Estimates, from a fitted model

For each compound: ML-estimated thermal conductivity [W/(m K)]; ML-estimated Debye temperature [K]; ML-estimated T_m [K]; ML-estimated formation energy [eV/atom]
Ba2ScS3FeP 1.39, 290, 1700, -1.78
PO<sub>2</sub> 5.0, 350, 610, -2.17
SnSb2Br6Cl4 0.428, 130, 400, -0.80
lanthanum aluminum antimonide La<sub>5</sub>Al<sub>2</sub>Sb<sub>2</sub> 2.35, 210, 1600, -0.84
Cu<sub>3</sub>NbS<sub>3.3</sub>Se<sub>0.7</sub> 2.88, 290, 1400, -0.69
cesium samarium palladium selenide CsSmPdSe<sub>3</sub> 0.96, 170, 1300, -1.41
EuCo4P9Ge3 5.2, 460, 1400, -0.54
Li<sub>2</sub>CeZn<sub>3</sub>Si<sub>3</sub>P<sub>8</sub> 3.43, 410, 1400, -0.60
La<sub>3</sub>Ta<sub>2</sub>Ga<sub>3</sub>Al<sub>2</sub>O<sub>17</sub> 1.64, 420, 1900, -3.17
K5SiP3 1.25, 240, 1000, -0.60
zirconium selenide ZrSe<sub>5</sub> 2.14, 170, 950, -0.77
BeGeSb<sub>2</sub> 21.5, 310, 1000, 0.00
Te<sub>3</sub>S<sub>4</sub>Cl 1.09, 170, 550, -0.10
intermetallic KCdBi 1.34, 140, 800, -0.36
LiLuS2 3.52, 300, 1900, -2.08
La₃TmSe₆ 0.97, 230, 1900, -2.20
CaCl<sub>0.75</sub>F<sub>1.25</sub> 3.40, 390, 1300, -3.70
Cd2CO3F2 2.01, 310, 1200, -1.82
KY(MoO<sub>4</sub>)<sub>2</sub> 3.06, 320, 1400, -2.54
YIrP (F-43m) 6.9, 280, 2100, -1.25
thulium zinc antimonide TmZnSb 15.5, 260, 1600, -0.73
K3Bi2Br6Cl3 0.321, 140, 750, -1.38
Si<sub>0.9</sub>C<sub>0.1</sub>O<sub>2</sub> 3.68, 570, 1300, -2.96
Na4IrS4 1.48, 240, 950, -0.99